Properties predicted by machine learning:

Calculations on the neutral V$_{Cd}$ defect in Cd$_{5}$In$_{2}$Te$_{8}$ [I$\bar{4}$m2, tetragonal] (Cd-rich conditions) with ML-r2SCAN+rVV10 yield a formation energy of 2.34 eV.